Estimates, from a fitted model

For each compound: ML-estimated atomic volume [Å³ per atom]; ML-estimated shear modulus [GPa]
Cs2LiAgCl6 is 28 7.3
Ba7Ir4Cl2O15 is 17.6 31.7
Sr4Fe3S6F4 is 18.7 31.7
Eu2H2O17S3Se2 is 12.5 22.5
Be10Mn6Sb13 is 19.3 40.4
Al11H6NO18 is 8.4 104
FePH5BC5Cl6 [P3c1, #158] is 16.7 6.6
Re3Sb4 [I-43d, #220] is 21 52
Rb2Hg2PtBr8 [C2/m, #12] is 32 6.9
SbBi2AuF12 is 15.5 13.0
Tl3Bi2Cl9 is 29 9.1
Nd4InAsS9 is 23 29.5
V2GaN is 11.7 98
Y2SiIr5B2 is 14.2 112
Ho3InO6 is 14.2 66
BaAl2As2O7 is 16.2 24.5